# ML estimates for real and hypothetical materials (not simulated directly)

When the (130) facet of SrSb$_2$Ta$_2$O$_9$ (Cmc2$_1$) (from the bulk band edges) is calculated with ML-r2SCAN, the ionization potential is 6.68 eV.